Wherever a method is named below, the value is a machine-learned estimate of what it would give, not a calculation or measurement. Some random noise has been added.

With exchange and correlation described by surrogate HSE06, the binding energy (drop in energy from two distant neutral defects to one neutral pair) for one Co atom in an interstitial position directly beside Y on a host lattice site in Ge is 1.8 eV.
Question: For interstitial O added to a cluster of one Sn substituted next to a vacancy in germanium, what is the interstitial trapping energy (energy before capture minus energy after, neutral charge states throughout) in surrogate HSE06? Answer: 1.35 eV.
We consider W substituting for Si as a nearest neighbour of an interstitial Pd atom in SiGe, for which the surrogate HSE06 defect binding energy (pair and separate parts all uncharged, positive means bound) is about 2.23 eV.
For interstitial Pd and the Be_Ge substitutional defect in adjacent positions in the germanium lattice, the surrogate HSE06 neutral-state binding energy is 1.2 eV.
For a system consisting of a complex of one La atom in place of a host Ge atom and substitutional B on the Si site at nearest-neighbour separation in SiGe (F-43m), the surrogate HSE06 association energy (energy released on pairing, with all species neutral) is 0.78 eV.
Evaluating the interstitial detachment energy (cost of moving the added interstitial far from the cluster, all species neutral) for the defect in Si (Fd-3m) made by adding interstitial Pd to a vacant site bordered by one Bi in substitutional positions with surrogate HSE06 gives 2.96 eV.
For the total complex binding energy (summed formation energies of the neutral constituents minus that of the neutral cluster) for a vacancy with one Te and three B on neighbouring lattice sites in silicon, the surrogate HSE06 value is 5.3 eV.
Density functional theory with surrogate HSE06 puts the neutral-pair binding energy (positive when the pair is more stable than its separate neutral parts) for B on the Ge sublattice immediately neighbouring the Na interstitial in germanium at 1.1 eV.
